Estimates, from a fitted model

# ML-estimated energy gap [electronvolts]; ML-estimated relative permittivity; ML-estimated Debye temperature [kelvin]; ML-estimated coefficient of linear thermal expansion [10⁻⁶/K]
Rb2SnCl5.5Br0.5 = 3.93 7.1 150 38.2
LiYb(SiS3)2 = 2.17 9.8 280 12.4
Eu4NiO6 = 1.77 18.3 350 11.7
Sc0.2Y0.8AlTe3 (space group Ama2, No. 40) = 1.15 13.8 190 12.9
Ba2.85Ca0.15BPS7 = 3.07 10.4 230 17.0
AgYO2 = 3.69 9.8 300 4.8
Na3In2BSb6O21 = 3.69 13.6 450 9.7
Sn4S5 = 1.09 24.3 220 14.5
PbS0.3W0.7O4 (space group I41/a, No. 88) = 4.08 28.0 220 15.4
Ge0.94Sn0.06Te = 0.64 101 210 15.0
PtGa0.06B1.94O2N2 = 2.52 7.0 520 5.4
GdIn2H15C5Cl4 = 3.91 5.9 220 25.5
Cs2SnI5.85Br0.15 = 1.30 8.3 99 39.8
Ba3Hf2S7 = 1.50 36.5 270 12.2
Zn2SiGeAs4 = 1.48 13.2 330 7.0
Rb2InAgBr6 = 2.41 9.3 150 26.4